Rough figures, taken from calculations and perturbed at random

Q: What does approximate r2SCAN meta-GGA give for diffusion of Ru-site Ag via Ru vacancies in hexagonal ruthenium (Ru) [P63/mmc, No. 194] (hcp)?
A: The migration barrier (in all three dimensions) is 2.61 eV.

Task: estimate the approximate r2SCAN meta-GGA result for Ge diffusing interstitially in cubic gallium arsenide (GaAs) [F-43m, No. 216] (zinc-blende, charge state 0).
Answer: migration barrier (in all three dimensions) 1.04 eV

Q: What does approximate r2SCAN meta-GGA give for diffusion of O-site S via O vacancies in trigonal lanthana (La2O3) [P-3m1, No. 164] (hexagonal, charge state +2)?
A: The migration barrier (within the (0 0 1) plane) is 1.37 eV.

Task: estimate the approximate r2SCAN meta-GGA result for K diffusing interstitially in rhombohedral LAO (LaAlO3) [R-3c, No. 167] (rhombohedral, charge state +1).
Answer: migration barrier (in all three dimensions) 1.17 eV